Crystal & Space group & Method & Result \\
\hline
P3121 AlPO4(0001) on P21/c Pb2O3(10-1) & - & ML-r2SCAN+rVV10 with HSE06 band edges & valence offset (film less substrate) -1.64 eV \\
Ca$_2$ZnBi$_2$ & Ibam & ML-HSE06 & predicted band gap 0.07 eV \\
K$_3$Nb$_2$S$_{11}$ & P2$_1$/c & ML-HSE06 & predicted band gap 2.42 eV \\
KLiAgSbSe$_4$ & P$\bar{4}$2$_1$m & ML-r2SCAN+rVV10 & shear modulus 12.0 GPa \\